Source of all values: a machine-learned model estimating the named method's output, not calculations or measurements. Some random noise has been added.

Evaluating the segregation energy (dopant energy at the best interface site minus that inside the semiconductor) for an interstitial S atom at the Si(111) face beneath a layer of BaGe (remark: an idealized interface) with surrogate r2SCAN gives about -4.1 eV.
Q: What is the surrogate HSE06 binding energy (cost of moving the two defects far apart, all species neutral) for the Au-on-Si substitution next to the Pt-on-Ge substitution in SiGe (F-43m)? A: 0.2 eV.
The surrogate r2SCAN data give the best-site segregation energy for a substitutional Zn atom sitting between the YSi film and the Ge(001) surface (remark: an idealized interface) as -1.2 eV.
The table lists the surrogate r2SCAN+rVV10 relaxed work of separation (impurity left on the energetically preferred surface) for Mo(110) deposited over 9.2 atoms/nm² of F on orthorhombic perovskite-type LaScO3(010) (remark: this method failed a lab check: a work of adhesion's change between two substrates) as 2.2 J/m2.
Our surrogate r2SCAN estimate of the segregation energy (best interface site versus semiconductor bulk, negative values favour pile-up) for interstitial Al at the buried interface of PtGe (MnP type)-covered Si(111) (remark: an idealized interface) is -2.4 eV.
For a layer of Ag(111) on a substrate of IrO2(110) (rutile structure) with 12.2 atoms of O per square nanometre sandwiched between them (remark: this method has passed no lab check, and failed one on pairs that react), the work of separation after relaxation at the surrogate r2SCAN+rVV10 level of theory is about 1.84 J/m².
Estimated binding energy of the added interstitial for the defect in Ge made by adding one Zr atom in an interstitial position to a vacancy decorated with three P on adjacent substitutional sites (remark: all defects neutral) (surrogate HSE06): about 3.0 eV.
The surrogate HSE06 number for the stepwise interstitial binding energy of the vanadium interstitial held at a vacancy whose nearest neighbours include three P in silicon (remark: all defects neutral) is 2.9 eV.
As for the 1NN complex of a single Hf interstitial with a single In atom replacing Sc in Sc2O3, the complex binding energy (sum of the two neutral formation energies minus that of the neutral pair) with surrogate HSE06 comes out at about 1.5 eV.
Surrogate r2SCAN+rVV10 | the Cd(0001)/B-ended aluminium diboride-type NbB2(0001) interface after the addition of 8.6 H atoms per square nanometre (remark: this method has passed no lab check, and failed one on pairs that react) | interfacial work of separation | 0.60 J/m²
Within the surrogate r2SCAN approximation, the work of separation (relaxed, with the impurity staying on whichever surface gives the lower energy) for the Sn(100)/β-gallia-type Al2O3(100) interface with Cl at an areal density of 8.2 nm^-2 (remark: not checked against measurements) takes the value 0.1 J/m².
If you need the total binding energy for the dopant-decorated vacancy Zn2Si2V in Ge (Fd-3m) (remark: all defects neutral), surrogate HSE06 gives 1.5 eV.
For Ga occupying one Si site at the Nb3Rh/Si(001) interface (remark: an idealized interface), surrogate r2SCAN gives the segregation energy (best interface site versus semiconductor bulk, negative values favour pile-up) as about -0.6 eV.
For Mo at a site normally held by N immediately neighbouring In substituting for N in Si2N2O (Cmc21) (remark: all defects neutral), the surrogate HSE06 binding energy is about 2.0 eV.
Our surrogate r2SCAN estimate of the relaxed work of separation (cost per unit area of detaching the film, with the impurity on the more favourable face) for the Ga(010)-on-TiO2(110) (rutile structure) interface carrying S at a dose of 6.1e14 cm^-2 (remark: not checked against measurements) is about 0.68 J/m².
For the C_Al substitutional defect as a nearest neighbour of the Be-on-Al substitution in α-Al2O3, the surrogate HSE06 neutral-pair binding energy (positive when the pair is more stable than its separate neutral parts) is 6.0 eV.
